Estimates from a network trained on simulations for known or invented materials (not simulated directly).

With ML-r2SCAN+rVV10, we obtain for Cr(110) on MoB2(01−12) (remark: this method failed a lab check) a work of separation W_sep of 4.06 J/m^2.
Calculations on NiAl(110) on CdF2(111) with ML-r2SCAN+rVV10 (remark: this method failed a lab check) yield a work of separation W_sep of 0.93 J/m^2.
Calculations on Sn(100) on AlPO4(10−12) (berlinite structure) with ML-r2SCAN+rVV10 (remark: this method failed a lab check) yield a work of separation W_sep of 0.28 J/m^2.
Calculations on Au(001) on W2C(101) with ML-r2SCAN+rVV10 (remark: this method failed a lab check) yield a work of separation W_sep of 3.12 J/m^2.